## Ni4O [C2/c], (100) surface
ML-r2SCAN+rVV10 results
workfunction: 5.0 eV

## Co3 Ge1 [Cmcm]
ML-r2SCAN results
bulk modulus: 185 GPa

## hexagonal TiB2(10-12) contact to tetragonal Si3Ge(112) [diamond structure (110)]
ML-r2SCAN+rVV10 with HSE06 band edges results
remark: this method failed a lab check
φBn: 0.4 eV

## In0.3125Ga0.6875As0.75Sb0.25–In0.3125Ga0.6875As0.9375P0.0625 heterointerface (substrate: In0.25Ga0.75As(001))
ML-HSE06 with spin–orbit coupling results
remark: this method failed a lab check
CBO (second layer relative to the first layer): -0.1 eV

## B2 Ru1 Zr3 [P4/mmm]
ML-r2SCAN results
modulus of elasticity in shear: 102 GPa

## Al0.1875In0.8125P–Hg0.5625Zn0.4375S0.8125Te0.1875 heterointerface (substrate: GaSb(110))
ML-HSE06 with spin–orbit coupling results
remark: this method failed a lab check
VBO (first layer relative to the second layer): 0.0 eV

## a-SiO2/a-HfO2 heterostructure with a ternary oxide interlayer of 50 cation% Ra and 50 cation% Th
ML-r2SCAN results
remark: a learned potential made the glass; this method failed a lab check; the HfO2 is largely crystalline
shift in threshold voltage: -0.79 V

## Ag1 Au1 Ga1 Mg1 [F-43m]
ML-r2SCAN results
plasma frequency: 7.8 eV

## RhTa/a-HfO2, interfacial oxygen 4.5 nm⁻²
ML-r2SCAN results
remark: a learned potential made the glass; this method failed a lab check
metal gate effective work function: 4.4 eV

## hexagonal BN(0001)/orthorhombic RuGa2(010), lattice match 2
ML-r2SCAN+rVV10 results
remark: this method failed a lab check
work of interfacial separation: 0.3 J/m^2

## Na2BaCr2O8 [P-1], (1-10) surface
ML-r2SCAN+U+rVV10 results
VBM depth below vacuum: 7.0 eV

## Bi3 Ni1 Sr2 Zn6 [C2/m]
ML-r2SCAN results
estimated band-gap energy: 0.0 eV

## Co1 Mo2 O8 V1 [P-1]
ML-r2SCAN results
hole mass: 6 m_0

## spinel Mg2GeO4(111)/α-GaGeTe(0001)
ML-r2SCAN+rVV10 results
remark: this method failed a lab check
work of interfacial separation: 0.5 J/m^2

## Rb1 Sb1 Sr1 [Pnma]
ML-r2SCAN results
high-frequency dielectric constant: 6.1

## interface between YPt2 and BAs(001)
ML-r2SCAN with HSE06 band edges results
remark: this method failed a lab check
φBn: 1.2 eV

## As1 Mn2 Si1 Sr1 [I4mm]
ML-r2SCAN results
ΔEf: -0.7 eV atom⁻¹

## Rb2MoAs2O9 [P-1]
ML-HSE06 results
estimated band-gap energy: 4.3 eV

## K3Ag5Br8 [R-3m]
ML-r2SCAN+rVV10 results
estimated band-gap energy: 1.9 eV

## Al2 B4 Ba13 O40 Sn9 [P6_3/mmc], Al_Ba
ML-HSE06 results
remark: further charges may be stable
(+/0) level relative to the valence band maximum: 3.6 eV

## Ag2 Cd1 Ge1 S1 Te3 [Cm], v_Ag^{×}, silver-rich environment
ML-r2SCAN+rVV10 results
defect formation energy: 0.2 eV

## Ga2 Mo1 O6 V1 [R3]
ML-r2SCAN+U results
effective mass of electrons: 7 m_0

## tetragonal CoPt(101) contact to rhombohedral LaCuO2(01-12)
ML-r2SCAN+rVV10 with HSE06 band edges results
remark: this method failed a lab check
φBn: 1.8 eV

## F1 O4 Pb1 Tc1 [C2/m], (20-1) slab
ML-r2SCAN+rVV10 results
VBM depth below vacuum: 7.3 eV

## Co2AlVO6 [C2/c], at 300 K
ML-r2SCAN+U results
isotopically pure lattice thermal conductivity: 10 W/m-K

## amorphous Sb56Nb44 oxide
ML-r2SCAN+rVV10 results
remark: a learned potential made the glass
ρ: 5.1 g/cc

## Ge2 Lu2 O7 [Fd-3m], v_O, under the most favorable growth conditions for the defect
ML-r2SCAN with HSE06 band edges results
remark: further charges may be stable
formation energy for EF in the middle of the band gap: 0.9 eV

## Hf2 N6 Ta1 Zr3 [C2/m], v_Hf^{×}, hafnium-rich environment
ML-r2SCAN results
defect formation energy: 2.0 eV

## Cr4 Mo1 Nb1 [F-43m]
ML-r2SCAN results
electron-phonon resistivity at 300 K: 66 uOhm cm

## Zr14H10N4O6Zn [P-1]
ML-HSE06 results
estimated band-gap energy: 0.0 eV

## Ba3 S1 Se2 [Immm]
ML-r2SCAN and r2SCAN+rVV10 results
static εr: 12

## MnPt/a-Al2O3
ML-r2SCAN results
remark: a learned potential made the glass; this method failed a lab check
metal gate effective work function: 4.8 eV